Estimates, from a fitted model

ML-estimated volume per atom V₀ [Å^3]:
HoZnSn | 22.8
CaSb | 31.5
Li1.8Mn3Ni1.2O8 | 9.62
Cd3Te2Cl2 | 28.8
K2.2Cs0.8SnHF8 | 16.66
PrCdRh | 21.9
AgC4NF9 (P-1) | 12.83
TeGe4N4 | 15.75